Surrogate-model predictions

ML-predicted r2SCAN+rVV10 gives Pm-3m TbZn(110) on F-43m BN(100) (remark: this method failed a lab check: work of separation) an ideal work of separation of 3.1 J/m^2.
ML-predicted r2SCAN+rVV10 predicts that cubic MgAg(100) on an orthorhombic VB(111) substrate has an ideal work of separation of 2.5 J/m^2.
ML-predicted r2SCAN+rVV10 predicts that Fm-3m LiI(100) on R-3m KSmS2(10-14) has an ideal work of separation of 0.6 J/m^2.
ML-predicted r2SCAN+rVV10 gives Pnnm PtGe2(101) on R-3m CuInO2(01-12) (remark: this method failed a lab check: work of separation) an ideal work of separation of 1.3 J/m^2.
ML-predicted r2SCAN+rVV10 predicts that cubic Pd3Sn(110) on a monoclinic Pt5Se4(001) substrate has an ideal work of separation of 1.9 J/m^2.
ML-predicted r2SCAN+rVV10 gives pyrite-type PdAs2(110) on a cubic TiNiSn(100) substrate (remark: this method failed a lab check: work of separation) an ideal work of separation of 2.2 J/m^2.
ML-predicted r2SCAN+rVV10 predicts that face-centered cubic Rh(111) on a SiO2(101) [P4_12_12] substrate (remark: this method failed a lab check: work of separation) has an ideal work of separation of 2.1 J/m^2.
ML-predicted r2SCAN+rVV10 gives TaN(10-11) [P-62m] on a cubic TaIr3(110) substrate an ideal work of separation of 4.2 J/m^2.
ML-predicted r2SCAN+rVV10 gives monoclinic MgMoO4(110) on a trigonal CaZn2P2(0001) substrate an ideal work of separation of 0.5 J/m^2.
ML-predicted r2SCAN+rVV10 predicts that trigonal MgI2(0001) on a rhombohedral LaAlO3(0001) substrate has an ideal work of separation of 0.3 J/m^2.
ML-predicted r2SCAN+rVV10 predicts that orthorhombic ScGe(010) on an orthorhombic Y4C5(100) substrate has an ideal work of separation of 1.3 J/m^2.
ML-predicted r2SCAN+rVV10 gives hexagonal Dy(0001) on a cubic MgPd(100) substrate an ideal work of separation of 3.4 J/m^2.
ML-predicted r2SCAN+rVV10 predicts that oP10-CrB4(101) on a CsCl-type TbMg(100) substrate has an ideal work of separation of 3.7 J/m^2.
ML-predicted r2SCAN+rVV10 gives P63/mmc V2GaC(0001) on I-42m Zr3GeO8(101) (remark: this method failed a lab check: work of separation) an ideal work of separation of 2.9 J/m^2.
ML-predicted r2SCAN+rVV10 gives pyrite-type PdAs2(110) on a cubic V3Si(110) substrate an ideal work of separation of 4.4 J/m^2.
ML-predicted r2SCAN+rVV10 predicts that Pm-3m ZrRh3(111) on P6422 TaSi2(0001) has an ideal work of separation of 5.1 J/m^2.
ML-predicted r2SCAN+rVV10 predicts that hexagonal MnTe(0001) on a tetragonal Ga2Te5(100) substrate has an ideal work of separation of 0.5 J/m^2.
ML-predicted r2SCAN+rVV10 gives marcasite-type NiSb2(110) on a hexagonal Ti2AlC(0001) substrate an ideal work of separation of 3.7 J/m^2.
ML-predicted r2SCAN+rVV10 gives Cu3Au-type NbIr3(111) on a tetragonal SnO2(101) substrate (remark: this method failed a lab check: work of separation) an ideal work of separation of 3 J/m^2.
ML-predicted r2SCAN+rVV10 predicts that Pm-3m NbIr3(110) on Pnma CaSnO3(100) (remark: this method failed a lab check: work of separation) has an ideal work of separation of 3 J/m^2.
ML-predicted r2SCAN+rVV10 gives tetragonal TaP(001) on a tetragonal BaS3(001) substrate (remark: this method failed a lab check: work of separation) an ideal work of separation of 3.1 J/m^2.
ML-predicted r2SCAN+rVV10 predicts that Pm-3m PrCd(100) on I4/mcm Ta2Si(101) has an ideal work of separation of 2.8 J/m^2.
ML-predicted r2SCAN+rVV10 predicts that cubic LaS(100) on a hexagonal CdSe(10-10) substrate (remark: this method failed a lab check: work of separation) has an ideal work of separation of 0.9 J/m^2.
ML-predicted r2SCAN+rVV10 predicts that hexagonal LiPd(0001) on a cubic LaSe(100) substrate has an ideal work of separation of 2.3 J/m^2.